# Values estimated by a neural network for known or invented materials

At the ML-r2SCAN level, La3Sn7 on GaN(0001) shows a specific interface energy γi of 1.0 J m⁻².
At the ML-r2SCAN level, ScRh on Si(001), with segregated Sc shows a specific interface energy γi of 0.2 J m⁻².